However they are worded, all statements below give machine-learned estimates of the named method's results, not calculations or measurements. Some random noise has been added.

If estimated r²SCAN is used for K(110) on anti-CdI2-structured Ta2C(01-11) with 1.83 ML of H trapped beneath the film (remark: not checked against measurements), the resulting separation energy per unit area (after relaxation, impurity kept on the side that minimizes the energy) is 0.95 J/m².
With estimated r2SCAN+rVV10, the relaxed separation energy per unit area for a film of Ce(001) on anti-CdI2-structured Ta2C(01-11) with H at 8.6 atoms per nm² at the interface (remark: this method has passed no lab check, and failed one on pairs that react) is 3.0 J/m².
What does estimated r²SCAN give for the dopant segregation energy (best interface site relative to the semiconductor interior, negative if the interface is preferred) of substitutional Zn on the Si site at the interface between ZrMo2 and SiGe(110) (remark: an idealized interface)? -1.3 eV.
The estimated r²SCAN value of the interface segregation energy (lowest-energy interface site minus semiconductor bulk site) for the Cr interstitial at the junction of Ir and Si(111) (remark: an idealized interface) is about -1.1 eV.
The estimated r²SCAN result for the energy of segregation (dopant at the optimal interface site minus dopant in the semiconductor) of Mn at an interstitial site at the interface of Ni3Ge (Cu3Au type) on Si(110) (remark: an idealized interface) is about -2.7 eV.
The value we adopt for the estimated r²SCAN interfacial dopant segregation energy of a single Nb interstitial at the boundary between SiGe(100) and a film of ScTaO4 (remark: an idealized interface; a learned potential made the glass) is -2.52 eV.
Next is the Ta_Al–Mg_Al center in zinc-blende aluminum arsenide (F-43m, cubic), where estimated HSE06 puts the binding energy of the complex for neutral pair from neutral constituents (isolated defects minus complex) at 2.37 eV.
Method: estimated r²SCAN; property: relaxed work of separation (impurity left on the energetically preferred surface); structure: Pb(001) in contact with C40-structured TaSi2(11-21) across an interface containing C at a dose of 7.8e14 cm^-2 (remark: not checked against measurements); value: 0.6 J/m².
Based on estimated r2SCAN+rVV10, the work of separation (relaxed separated slabs minus the joined interface, per unit area, with the impurity on its preferred side) for Pt(111) on ZrO2(210) (polar orthorhombic hafnia type) with N at an areal density of 8.6 nm^-2 trapped beneath the film (remark: this method failed a lab check: a work of adhesion's change between two substrates) is estimated at about 0.29 J/m².
Within estimated HSE06, the binding energy (positive if they attract) (between neutral defects) for tungsten incorporated on the zinc sublattice paired with hydrogen incorporated on the tellurium sublattice (W(Zn)–H(Te)) in zinc-blende ZnTe comes to 1.03 eV.
Method: estimated HSE06; property: E_bind for neutral pair from neutral constituents (positive = bound); structure: Y on Si's site next to interstitial F in diamond cubic Si (Fd-3m); value: about 2.5 eV.
The estimated HSE06 result for the binding energy (positive if they attract) (between neutral defects) of the (Sn_Sr + V_Ti) complex in antiferrodistortive TiSrO3 is 4.8 eV.
The short answer is that the estimated r²SCAN interface segregation energy for the Pd_i defect at the interface of Nb3In (relaxed from COD 1538629) on Si(111) (remark: an idealized interface) is about -2.0 eV.
The estimated r2SCAN+rVV10 data give the work of separation (relaxed, with the impurity staying on whichever surface gives the lower energy) for an overlayer of Co(0001) on rock salt-structured TiN(110) with N impurities at 1.3e15 cm⁻² at the buried interface (remark: this method has passed no lab check, and failed one on pairs that react) as about 2.3 J/m².
Using estimated HSE06, we find that the binding energy of the complex (neutral defects, positive means attraction) for Mn on Ge's site next to Y on Ge's site in diamond-cubic Ge (Fd-3m) is 1.7 eV.
